Estimates, from a fitted model

For each compound: ML-estimated average atomic volume [Å³ per atom]; ML-estimated shear modulus G [GPa]
Ba2SiSe3F2 is 24.8, 20
Pt6YMn6 is 15.75, 70
Bi2SeC5O5 is 16.94, 13
ScCs2KCl6 is 31.8, 11
HfH2CO9N2 is 12.00, 14
Sb5Se5Br (P21/m, monoclinic) is 28.6, 14
WRu4Sm2O14 is 11.81, 65
Bi2CaBrO4 (P4/mmm, tetragonal) is 17.25, 32
NaI0.7Br0.3 is 31.9, 9
CuH8C2S2N4Cl2 is 12.17, 8
Sr2MgV2O8 (P21/c) is 13.50, 44
Zr3K2O5N4 is 14.36, 48
Rb4SrTe3S12 is 29.5, 10
AgIn2Li is 19.45, 22
KBaCeCl6 is 29.2, 12
Li6PC2SO4N3 is 11.99, 22